Estimates, from a fitted model

For each compound: ML-estimated Debye temperature [kelvin]; ML-estimated shear modulus [GPa]; ML-estimated coefficient of thermal conductivity [W/mK]; ML-estimated point of fusion [K]; ML-estimated formation enthalpy [eV/atom]
AgH2IO5 (Pbca): 237 14.3 1.3 569 -0.50
Sc2Co2Cu5O11: 434 55 3.7 1562 -1.70
NiIr2B2: 338 95 15 1561 -0.26
Cs2AgSb: 110 6.3 0.63 838 -0.45
ClSi: 232 8.3 3.8 554 -0.80
Gd2Co2.95Rh0.05Ge5: 342 63 5.9 1477 -0.60
Ca10Pt7As3: 236 30.0 10 1574 -0.99
LaCu0.873Ag0.097Sb2: 236 30.0 17 1409 -0.80
Li7V3Ni3Pd2O16: 472 47.1 3.2 1301 -1.99
ClOs2Sn: 207 46.9 12 1492 -0.08
Cr2TlS2: 216 23.2 3.6 1330 -0.62
Nd2Mo2S7: 331 42.7 2.3 1666 -1.50
Ba2NiTe0.5W0.5O6: 387 63 2.3 1995 -2.42
Al2(MnSi)3: 579 89 4.7 1396 -0.32
YSi2N: 517 70 24 1774 -0.90
Cs2MnSeO4F3: 190 10.6 0.9 810 -2.06
Cs3Nb3Si2O13: 390 49.5 1.3 1516 -2.85
Nb0.91Mo0.09: 270 37.6 35 2442 -0.04
MgBi: 159 15.9 16 745 -0.27
SmCo2Ga20: 297 40.4 19 744 -0.21
LaOs4Si12: 495 109 9 1939 -0.43
SrNi2Sb: 231 29.0 22 1376 -0.51
ErFe8Cu4: 367 63 15 1380 -0.02
TaCo2Se2: 257 38.1 4.5 1461 -0.56
Gd3Si6S4: 360 47.1 5.3 1564 -1.15
Mn2MgGaNi4: 337 50 37 1384 -0.29
EuCoPO: 325 54 8 1641 -1.87
In0.8Al1.2: 234 16.1 110 622 0.04
TaCr2Ga: 422 97 8 1802 -0.17
CaNbTi: 256 22.3 19 1371 0.05
LaPt0.51Si1.49: 352 58 12 1925 -1.02
Yb2Te3: 167 20.3 1.2 1602 -1.46